Within ML-r²SCAN, SrY2Cu3Rh12 in P-6m2, #187 is found to have a formation energy from the elements of -0.27 eV per atom.

Within ML-r²SCAN, PdTi2Co2Ir2Al in P-4m2, #115 is found to have a predicted Eg of 0.00 eV.

Ba3Ga3N5 in P-1, #2 was studied in ML-r²SCAN (remark: without LO-TO splitting), where its highest phonon wavenumber at q = 0 (without LO–TO splitting) equals 666 cm^-1.

Within ML-r2SCAN+rVV10, two-layer TiTe5 (remark: this method failed a lab check) is found to have a reversible work of separation per unit interface area of 0.291 J/m2.